ML-r²SCAN with HSE06's shift predicts that amorphous Si17Se61S22 (remark: a learned potential made the glass; this method failed a lab check) has an estimated optical gap E_opt from Tauc extrapolation of 1.81 eV.

ML-r²SCAN with HSE06's shift gives amorphous indium-aluminum-silicon-sulfur (33 at.% In, 25 at.% Al, 39 at.% Si and 3 at.% S) (remark: a learned potential made the glass; this method failed a lab check) an estimated optical gap E_opt from Tauc extrapolation of 1.24 eV.